# Estimates from a network trained on simulations (not simulated directly)

[ML-r²SCAN with HSE06 band edges] Pd5In3 on c-BN(001) (remark: this method failed a lab check): n-type Schottky barrier = 3.38 eV